Machine-learning estimates, not calculations

Calculations on B₁₃C₂(0001) [R3̄m] covered by WC(101̄0) [P6̄m2] with estimated r2SCAN+rVV10 yield a work of separation of 4.3 J/m².

Calculations on YSi₂(001) [I4₁/amd] covered by MgAg(100) [Pm3̄m] with estimated r2SCAN+rVV10 yield a work of separation of 1.9 J/m².

Calculations on BN(110) [F4̄3m] covered by Cs(110) [Im3̄m] with estimated r2SCAN+rVV10 (remark: this method failed a lab check: work of separation) yield a work of separation of 0.8 J/m².

Calculations on Pb(100) [Fm3̄m] covered by Cu(110) [Fm3̄m] with estimated r2SCAN+rVV10 yield a work of separation of 2 J/m².

Calculations on TiRe(100) [Pm3̄m] covered by Mo₃Ga(100) [Pm3̄n] with estimated r2SCAN+rVV10 yield a work of separation of 6.1 J/m².

Calculations on NbAs₂(201̄) [C2/m] covered by Pt₂Te₃(0001) [R3̄m] with estimated r2SCAN+rVV10 yield a work of separation of 0.7 J/m².

With estimated r2SCAN+rVV10, we obtain for MgI₂(0001) [P3̄m1] covered by Ag₂F(101̄0) [P3̄m1] (remark: this method failed a lab check: work of separation) a work of separation of 0.4 J/m².

With estimated r2SCAN+rVV10, we obtain for Pd(111) on a PtSi(011) substrate (remark: this method has passed no lab check, and failed one on pairs that react) a work of separation of 3.7 J/m².

Calculations on CoSi(100) [P2₁3] covered by Ni₃P(100) [I4̄] with estimated r2SCAN+rVV10 yield a work of separation of 3.6 J/m².

With estimated r2SCAN+rVV10, we obtain for ScAlN₂(110) [Pmc2₁] [wurtzite (10-10)] covered by InP(110) [F4̄3m] a work of separation of 1.2 J/m².

Calculations on SrCN₂(011̄2) [R3̄m] covered by CaPdF₆(011̄2) [R3̄] with estimated r2SCAN+rVV10 yield a work of separation of 0.8 J/m².

With estimated r2SCAN+rVV10, we obtain for F-43m InP(110) on Pm-3m CsBr(110) a work of separation of 0.4 J/m².

Calculations on Fm-3m Cu(110) on C2/m MgV2O6(10-1) with estimated r2SCAN+rVV10 (remark: this method failed a lab check: work of separation) yield a work of separation of 1.1 J/m².

With estimated r2SCAN+rVV10, we obtain for K₃As(0001) [P6₃/mmc] covered by Ag₂BaGeS₄(001) [I4̄2m] a work of separation of 0.7 J/m².

With estimated r2SCAN+rVV10, we obtain for ScNi₂(110) [Fd3̄m] covered by Cr(100) [Im3̄m] a work of separation of 3.9 J/m².

Calculations on V₃Sn(100) [Pm3̄n] covered by Er(101̄0) [P6₃/mmc] with estimated r2SCAN+rVV10 yield a work of separation of 3 J/m².